ML-DFT (r2SCAN) gives Cr10Ni9B3 (No. 65) an ε1 at 633 nm of 1.8.
ML-DFT (r2SCAN) gives Sn2CuAu3Co4 (No. 115) an ε1 at 633 nm of -5.4.
ML-DFT (r2SCAN) gives AgCuZnGa (No. 216) an ε1 at 633 nm of -6.6.
ML-DFT (r2SCAN) predicts that Ba2SnIrO6 (Fm-3m) has an ε1 at 633 nm of 6.5.